ML-r2SCAN+rVV10 with HSE06 band edges predicts that the orthorhombic perovskite-structured LaScO3(100)/K(110) interface has an electron barrier height of 1.42 eV. ML-G0W0 with spin-orbit coupling predicts that Li8CdPb2BiO12 (space group P2) has a predicted bandgap energy of 2.06 eV. ML-r2SCAN+rVV10 gives Cmcm CaAg(001) on Fm-3m CaS(100) (remark: this method failed a lab check) a work of separation per unit area of 0.68 J/m^2. ML-r2SCAN+rVV10 predicts that orthorhombic Sr2Si(100) with a monoclinic ZrTe3(001) overlayer (remark: this method failed a lab check) has a work of separation per unit area of 1.04 J/m^2. ML-r2SCAN+U predicts that a neutral O vacancy in Y3SbO7 (space group P212121) (O-rich) has a defect formation energy of 3.81 eV. ML-r2SCAN predicts that the Pd host with C solute at T = 800 K has an intergranular segregation free energy of -0.22 eV. ML-r2SCAN+rVV10 predicts that C8H7AtO2Pd (space group P-1) has an electron effective mass m* of 4.4 m_e. ML-r2SCANh gives InAl(BO3)2 (space group C2) an ε_inf of 3.05.